Machine-learning estimates, not calculations

{"formula": "cubic YZn(111)/hexagonal WSe2(0001)", "xc": "ML-estimated r2SCAN+rVV10", "remark": "this method failed a lab check: work of separation", "interface separation energy [J m-2]": 1.05}
{"formula": "P-6m2 LiPd(10-11) on C2/c MgGeO3(110)", "xc": "ML-estimated r2SCAN+rVV10", "remark": "this method failed a lab check: work of separation", "interface separation energy [J m-2]": 1.27}
{"formula": "TaC(110)–Pd(001) interface", "xc": "ML-estimated r2SCAN+rVV10", "remark": "this method has passed no lab check, and failed one on pairs that react", "work of interfacial separation per unit area [J m-2]": 4.37}
{"formula": "orthorhombic Cu3Sn(021)/hexagonal Hf3Al3C5(0001)", "xc": "ML-estimated r2SCAN+rVV10", "interface separation energy [J m-2]": 2.59}
{"formula": "tetragonal Zr5Te4(110)/cubic ScAuSn(110)", "xc": "ML-estimated r2SCAN+rVV10", "remark": "this method failed a lab check: work of separation", "interface separation energy [J m-2]": 1.31}
{"formula": "Pm-3m Cu3Au(100) on P6/mmm LaCu2(10-11)", "xc": "ML-estimated r2SCAN+rVV10", "interface separation energy [J m-2]": 2.76}
{"formula": "TiAl3-type NbGa3(001)/tetragonal BaWO4(112)", "xc": "ML-estimated r2SCAN+rVV10", "remark": "this method failed a lab check: work of separation", "interface separation energy [J m-2]": 0.86}
{"formula": "TiAl-terminated Ti3AlC(111)–Mg(0001) interface", "xc": "ML-estimated r2SCAN+rVV10", "remark": "this method has passed no lab check, and failed one on pairs that react", "work of interfacial separation per unit area [J m-2]": 2.21}
{"formula": "rhombohedral Sr2NI(10-14)/rhombohedral RbLaSe2(0001)", "xc": "ML-estimated r2SCAN+rVV10", "interface separation energy [J m-2]": 0.22}
{"formula": "hexagonal Tc(0001)/cubic Rb2O(110)", "xc": "ML-estimated r2SCAN+rVV10", "remark": "this method failed a lab check: work of separation", "interface separation energy [J m-2]": 1.31}
{"formula": "CsCl-type PrMg(110)/L-Mg2NF(101)", "xc": "ML-estimated r2SCAN+rVV10", "remark": "this method failed a lab check: work of separation", "interface separation energy [J m-2]": 1.15}
{"formula": "rhombohedral HgIn(01-12)/trigonal GaPO4(10-10)", "xc": "ML-estimated r2SCAN+rVV10", "remark": "this method failed a lab check: work of separation", "interface separation energy [J m-2]": 0.74}
{"formula": "cubic Si(100)/tetragonal LaCuOS(102)", "xc": "ML-estimated r2SCAN+rVV10", "interface separation energy [J m-2]": 1.34}
{"formula": "Pnma Ni2Si(001) on C2/m NbTe2(20-1)", "xc": "ML-estimated r2SCAN+rVV10", "interface separation energy [J m-2]": 1.31}
{"formula": "face-centered cubic Pb(111)/trigonal SrZn2P2(0001)", "xc": "ML-estimated r2SCAN+rVV10", "remark": "this method failed a lab check: work of separation", "interface separation energy [J m-2]": 0.75}
{"formula": "cubic LuMg(100)/fcc Cu(111)", "xc": "ML-estimated r2SCAN+rVV10", "interface separation energy [J m-2]": 3.11}
{"formula": "t-ZrO2(100)/hexagonal SrIn2P2(0001)", "xc": "ML-estimated r2SCAN+rVV10", "interface separation energy [J m-2]": 0.84}
{"formula": "tetragonal TiGa3(101)/orthorhombic NiGe(001)", "xc": "ML-estimated r2SCAN+rVV10", "interface separation energy [J m-2]": 2.76}
{"formula": "cubic ZrRu(100)/trigonal SrMg2Sb2(10-11)", "xc": "ML-estimated r2SCAN+rVV10", "remark": "this method failed a lab check: work of separation", "interface separation energy [J m-2]": 2.11}
{"formula": "tetragonal SrNb4O6(001)/face-centered cubic Pt(111)", "xc": "ML-estimated r2SCAN+rVV10", "interface separation energy [J m-2]": 2.32}
{"formula": "P213 PdGa(100) on Fd-3m ZrW2(100)", "xc": "ML-estimated r2SCAN+rVV10", "interface separation energy [J m-2]": 3.77}
{"formula": "orthorhombic Pd2B(010)/fcc Cu(110)", "xc": "ML-estimated r2SCAN+rVV10", "interface separation energy [J m-2]": 2.71}
{"formula": "Mn5Si3-type Ti5Si3(10-10)/orthorhombic Nb2C(100)", "xc": "ML-estimated r2SCAN+rVV10", "interface separation energy [J m-2]": 4.17}
{"formula": "hexagonal Hf(0001)/TiSi2(001) (Fddd)", "xc": "ML-estimated r2SCAN+rVV10", "interface separation energy [J m-2]": 4.04}